Estimates from a network trained on simulations for possibly hypothetical materials:

According to ML-r²SCAN, CaAl2ThO6 (Pmc21, No. 26) (at a temperature of 300 K) has an isotope-pure lattice thermal conductivity (LTC) of 7 W/m·K. At the ML-r²SCAN level, Mg3V2O3S4 (P63) (at 300 K) shows an isotope-pure lattice thermal conductivity (LTC) of 4 W/m·K. At the ML-r²SCAN level, BGaAl2O6 (C2/c, No. 15) (at a temperature of 300 K) shows an isotope-pure lattice thermal conductivity (LTC) of 11 W/m·K. At the ML-r2SCAN+rVV10 level, Sr3CaMg8Sb8 (P-1) (at 300 K) shows an isotope-pure lattice thermal conductivity (LTC) of 1.9 W/m·K.